ML estimates for materials that may not exist

formula & symmetry & case & functional & result \\
\hline
orthorhombic ScNi2ErO5 & Pbam & (201) slab & an ML model of the study of adsorption in HSE06+D4 (starting from r2SCAN's structures) & ΔE$_{ads}$(OH) at the HSE06-D4 level -0.1 eV \\
hexagonal Pt$_3$Rh$_2$In$_3$ (10-10) & P-62m, no. 189 & - & ML-r²SCAN & r2SCAN-calculated nitrogen adsorption energy ΔE_N 0.8 eV \\
tetragonal Cr$_{11}$Co$_4$ (100) & P4$_2$/mnm, no. 136 & - & an ML model of the study of adsorption in HSE06+D4 (starting from r2SCAN's structures) & energy of adsorption of chlorine from D4-corrected HSE06 -2.3 eV \\
tetragonal Co$_9$PtAl$_5$Sb$_2$ (001) & I4mm, no. 107 & - & ML-RPBE & H adsorption energy (RPBE) 0.0 eV \\
orthorhombic Fe$_5$CoGa$_6$ (132) & Cmmm, no. 65 & - & ML-RPBE & O adsorption energy (RPBE) 0.0 eV \\
Mn3Ge & Pm-3n & (100) surface & ML-BEEF-vdW, on RPBE's structures & BEEF-vdW nitrogen adsorption energy E$_{ads}$ -1.3 eV \\
orthorhombic Lu$_3$Zn$_2$Si$_3$ (010) & Cmcm, no. 63 & - & an ML model of the study of adsorption in HSE06 (starting from r2SCAN+rVV10's structures) & CO adsorption energy (HSE06) -1.3 eV \\
rhombohedral Ir$_6$Pb$_2$Bi$_3$S$_2$ (10-14) & R-3m, no. 166 & - & ML-r²SCAN & r2SCAN-calculated hydrogen adsorption energy ΔE_H -0.6 eV \\
rhombohedral Au$_7$Sn$_2$ (0001) & R-3m, no. 166 & - & ML-r²SCAN & ΔE$_{ads}$(COOH) at the r²SCAN level -0.3 eV \\
monoclinic MoS$_3$ (001) & P2$_1$/c, no. 14 & - & an ML model of the study of adsorption in HSE06 (starting from r2SCAN's structures) & adsorption energy E$_{ads}$ of H at the HSE06 level 0.8 eV \\
monoclinic Ag$_5$Al$_2$ (11-3) & C2/m, no. 12 & - & an ML model of the study of adsorption in HSE06+D4 (starting from r2SCAN's structures) & ΔE$_{ads}$(OH) at the HSE06-D4 level -0.9 eV \\
Ag3Te2Se & Immm & (103) surface & an ML model of the study of adsorption in HSE06+D4 (starting from r2SCAN's structures) & energy of adsorption of hydrogen from D4-corrected HSE06 0.0 eV \\